AlF3 (Cmcm), interstitial Cu / an ML model of the study of a defect (r2SCAN, against HSE06's band edges) (remark: further charges may be stable) / ΔE_f of the defect at midgap under optimal growth conditions for its formation: 2.14 eV
BeInAsSe (R3m), Be vacancy, in the growth that favours it most / ML-r2SCAN+rVV10 with HSE06 band edges (remark: further charges may be stable) / formation energy ΔE_f with the Fermi level at the center of the bandgap: 0.62 eV
rhombohedral GeWSiN4 (R3m), substitutional lead on the nitrogen site / an ML model of the study of a defect (r2SCAN+rVV10, against HSE06's band edges) (remark: further charges may be stable) / ΔE_f of the defect at midgap under optimal growth conditions for its formation: 6.20 eV
BiInSe3 (#166), substitutional F impurity at the Se site (F_Se), in the growth that favours it most / ML-r2SCAN+rVV10 with HSE06 band edges (remark: further charges may be stable) / formation energy ΔE_f with the Fermi level at the center of the bandgap: 0.36 eV
LaLuTe3 (#70), interstitial Te (Te_i), in the growth that favours it most / ML-r2SCAN+rVV10 with HSE06 band edges (remark: further charges may be stable) / formation energy ΔE_f with the Fermi level at the center of the bandgap: 1.57 eV
Cu2ZnSiTe2Se2 (C2), Zn vacancy, in the growth that favours it most / ML-r2SCAN+rVV10 with HSE06 band edges (remark: further charges may be stable) / formation energy ΔE_f with the Fermi level at the center of the bandgap: 0.33 eV
silver indium diselenide (#122), substitutional O impurity at the Se site (O_Se), in the growth that favours it most / ML-r2SCAN+rVV10 with HSE06 band edges (remark: further charges may be stable) / formation energy ΔE_f with the Fermi level at the center of the bandgap: 0.97 eV
Li2Mg3Cu4P8S4 (Fddd), As on P's site, in the growth that favours it most / ML-r2SCAN+rVV10 with HSE06 band edges (remark: further charges may be stable) / formation energy ΔE_f with the Fermi level at the center of the bandgap: 0.03 eV